Surrogate-model predictions

[surrogate r2SCAN+rVV10] Nb2O5(111) on a Sr2ZnN2(110) substrate: work of separation = 1.76 J/m²
[surrogate r2SCAN+rVV10] Ti3Al(20-21) on a Cd(10-10) substrate: work of separation = 2.51 J/m²
[surrogate r2SCAN+rVV10] CoSn(20-21) on a ZrSi(001) substrate: work of separation = 2.74 J/m²
[surrogate r2SCAN+rVV10] Fm-3m Ag(100) on Fddd Ag2SeO4(001) (remark: this method failed a lab check: work of separation): work of separation = 1.22 J/m²
[surrogate r2SCAN+rVV10] BaAg5(0001) on a bcc W(110) substrate: work of separation = 2.91 J/m²
[surrogate r2SCAN+rVV10] NiMnSb(110) on a BAs(110) substrate (remark: this method failed a lab check: work of separation): work of separation = 1.62 J/m²
[surrogate r2SCAN+rVV10] Ir(111) on a Nb2O5(100) substrate (remark: this method failed a lab check: work of separation): work of separation = 1.69 J/m²
[surrogate r2SCAN+rVV10] Nb3Si2(100) on a TiAl(101) substrate: work of separation = 3.58 J/m²
[surrogate r2SCAN+rVV10] RuO2(101) on a Bi2Te3(0001) substrate (remark: this method failed a lab check: work of separation): work of separation = 0.36 J/m²
[surrogate r2SCAN+rVV10] Fm-3m PaN(100) on Im-3m V(111): work of separation = 3.66 J/m²
[surrogate r2SCAN+rVV10] Fm-3m KCl(100) on I41/amd TbVO4(110): work of separation = 0.38 J/m²
[surrogate r2SCAN+rVV10] ZrB12(110) on a ZrGe(010) substrate: work of separation = 3.22 J/m²
[surrogate r2SCAN+rVV10] Fm-3m Co2FeAl(111) on Pnma NiGe(101): work of separation = 4.06 J/m²
[surrogate r2SCAN+rVV10] Bi2O2Se(112) on a Ge(111) substrate: work of separation = 0.99 J/m²
[surrogate r2SCAN+rVV10] VTc(111) on a Bi2Te3(0001) substrate (remark: this method failed a lab check: work of separation): work of separation = 2.4 J/m²
[surrogate r2SCAN+rVV10] Pm-3m TbHg(100) on Fm-3m KF(100) (remark: this method failed a lab check: work of separation): work of separation = 0.82 J/m²
[surrogate r2SCAN+rVV10] LiCl(100) on a Sr4As2O(001) substrate: work of separation = 0.49 J/m²
[surrogate r2SCAN+rVV10] Pnma PdSi(101) on P63/mmc ZrNi3(10-10): work of separation = 3.75 J/m²
[surrogate r2SCAN+rVV10] Pm-3m Pd3Sn(100) on Pnma LaYO3(100) (remark: this method failed a lab check: work of separation): work of separation = 1.52 J/m²
[surrogate r2SCAN+rVV10] LaCuO3(01-12) on a TaNi2(112) substrate: work of separation = 6.15 J/m²
[surrogate r2SCAN+rVV10] ScPt(110) on a TiAlN2(001) [rock salt (100)] substrate: work of separation = 2.09 J/m²
[surrogate r2SCAN+rVV10] NaScO2(10-14) on a CaF2(111) substrate: work of separation = 0.64 J/m²
[surrogate r2SCAN+rVV10] ZrMo2(110) on a cubic GaN(110) substrate (remark: this method failed a lab check: work of separation): work of separation = 3.69 J/m²
[surrogate r2SCAN+rVV10] Y2BiO2(001) on a Ge(110) substrate (remark: this method failed a lab check: work of separation): work of separation = 2.45 J/m²